However they are worded, all statements below give machine-learned estimates of the named method's results, not calculations or measurements. Some random noise has been added.

Based on surrogate HSE06, the attachment energy (one extra neutral interstitial joining a neutral cluster, positive if bound) for interstitial Cu added to a cluster of four C substituted next to a vacancy in diamond-cubic germanium (Fd-3m) is estimated at 2.9 eV.
Evaluating the pair binding energy for neutral defects (positive = bound) for a silicon–antimony defect pair (SiF–SbF) in cubic calcium difluoride with surrogate HSE06 gives 2.0 eV.
Based on surrogate HSE06, the binding energy (positive if they attract) (between neutral defects) for Mg on Si's site next to interstitial Ni in HfSiO4 (I41/amd) is estimated at about 6.60 eV.
We consider the Ir(001)/Pd₂Si(0001) stack with Cl at 4.6 atoms per nm² between the layers (remark: not checked against measurements), for which the surrogate r2SCAN relaxed work of separation (cost per unit area of detaching the film, with the impurity on the more favourable face) is 0.90 J/m^2.
For TiN(001) deposited over a sheet density of 4.4e14 Cl atoms per cm² on Ta₂C(011̄2) (remark: not checked against measurements), we find the surrogate r2SCAN work of separation (relaxed, with the impurity staying on whichever surface gives the lower energy) to be about 0.2 J/m^2.
Question: For a film of W(110) on polar orthorhombic hafnia-structured HfO₂(110) with Cl at 8.2 atoms per nm² at the interface (remark: not checked against measurements), what is the separation energy per unit area (after relaxation, impurity kept on the side that minimizes the energy) in surrogate r2SCAN? Answer: about 0.1 J/m^2.
With surrogate r2SCAN+rVV10, the relaxed work of adhesion for the Ru(0001)-on-Ta₂O₅(100) interface carrying 2.5e14 atoms/cm² of Si (remark: this method failed a lab check: a work of adhesion's change between two substrates) is 1.0 J/m^2.
For the binding energy of the complex for neutral pair from neutral constituents (> 0 is attractive) of the As–Pt complex (AsGe–PtSi) in zinc-blende Si<sub>0.5</sub>Ge<sub>0.5</sub> (F-43m, atomically ordered alloy), surrogate HSE06 yields 1.5 eV.
If you need the neutral complex binding energy for a single Ru atom replacing W immediately neighbouring an adsorbed O atom in single-layer WSe₂, surrogate HSE06 gives 0.0 eV.
Turning to the Ir(111)/GaN(101̄0) interface after the addition of an amount of Cl equivalent to 3/4 ML (remark: this method failed its lab check), the surrogate r2SCAN+rVV10 relaxed work of separation (cost per unit area of detaching the film, with the impurity on the more favourable face) amounts to 1.08 J/m^2.
